| formula | functional | remark | elastic modulus (E) [GPa] |
|---|---|---|---|
| a-Ga41As21Te38 | ML-r2SCAN+rVV10 | a learned potential made the glass | 39.0 |
| amorphous Sb37Sn35W28 oxide | ML-r2SCAN+rVV10 | a learned potential made the glass | 74 |
| amorphous 91ZrO2·5SiO2·4SrO | ML-r2SCAN+rVV10 | a learned potential made the glass | 132 |
| amorphous Fe58Ge27Mg15 oxide | ML-r2SCAN+rVV10 | a learned potential made the glass | 92 |
| amorphous 43.9Ga2O3·56.1ZnO | ML-r2SCAN+rVV10 | a learned potential made the glass | 100 |
| amorphous 58.2SiO2·29.1B2O3·12.8Na2O | ML-r2SCAN+rVV10 | a learned potential made the glass | 41.6 |
| a-Ge24Te23Se53 | ML-r2SCAN+rVV10 | a learned potential made the glass | 15.3 |
| amorphous 97Ta2O5·3Sc2O3 | ML-r2SCAN+rVV10 | a learned potential made the glass | 92 |
| a-Ge38As26Te6Se30 | ML-r2SCAN+rVV10 | a learned potential made the glass | 31.7 |
| amorphous Si80Mo20 oxynitride with 50% N | ML-r2SCAN+rVV10 | a learned potential made the glass | 145 |
| amorphous Si37Hf25Zn24As14 oxide | ML-r2SCAN+rVV10 | a learned potential made the glass | 82 |
| amorphous Ga66H34 at 2.053 g/cm³ | ML-r2SCAN+rVV10 | a learned potential made the glass | 76 |
| a-Ga10Se90 | ML-r2SCAN+rVV10 | a learned potential made the glass | 14.5 |
| amorphous Fe93Hf3Ga4 | ML-r2SCAN | a learned potential made the glass; the modulus is about 15% above a fully relaxed glass's | 142 |
| a-As7Sb39Se54 | ML-r2SCAN+rVV10 | a learned potential made the glass | 19.5 |
| W60Ti40 amorphous alloy | ML-r2SCAN | a learned potential made the glass; the modulus is about 15% above a fully relaxed glass's | 151 |
| W58Ni22P20 amorphous alloy | ML-r2SCAN | a learned potential made the glass; the modulus is about 15% above a fully relaxed glass's | 206 |
| amorphous 69.5In2O3·30.5SrO | ML-r2SCAN+rVV10 | a learned potential made the glass | 93 |
| amorphous Co55Zr21Bi24 | ML-r2SCAN | a learned potential made the glass; the modulus is about 15% above a fully relaxed glass's | 75 |
| a-Sr35C31H34 (2.395 g/cc) | ML-r2SCAN+rVV10 | a learned potential made the glass | 63 |
| amorphous Ge56Y39Al5 oxynitride with 30% N | ML-r2SCAN+rVV10 | a learned potential made the glass | 106 |
| a-Fe6Si74C12N8 (2.429 g/cc) | ML-r2SCAN+rVV10 | a learned potential made the glass | 145 |
| amorphous 55.9SnO2·24.2Ga2O3·19.9ZnO | ML-r2SCAN+rVV10 | a learned potential made the glass | 124 |
| a-Fe80W10O3H7 (2.135 g/cc) | ML-r2SCAN+rVV10 | a learned potential made the glass | 161 |
| amorphous 39.9In2O3·42ZnO·13WO3·5.1Ga2O3 | ML-r2SCAN+rVV10 | a learned potential made the glass | 98 |
| amorphous 19.8Al2O3·29.9MgO·25.1SiO2·25.1ZnO | ML-r2SCAN+rVV10 | a learned potential made the glass | 107 |
| amorphous 87SiO2·7.9Li2O·5.1Y2O3 | ML-r2SCAN+rVV10 | a learned potential made the glass | 68 |
| amorphous 81Al2O3·19P2O5 | ML-r2SCAN+rVV10 | a learned potential made the glass | 126 |
| a-Al0.54Ge0.46O0.742N0.658 | ML-r2SCAN+rVV10 | a learned potential made the glass | 153 |
| a-Ga21Ge53Si5Te21 | ML-r2SCAN+rVV10 | a learned potential made the glass | 64 |
| a-Mo54Ti42N4 | ML-r2SCAN | a learned potential made the glass; the modulus is about 15% above a fully relaxed glass's | 126 |
| Co55Hf7Ni5B33 amorphous alloy | ML-r2SCAN | a learned potential made the glass; the modulus is about 15% above a fully relaxed glass's | 203 |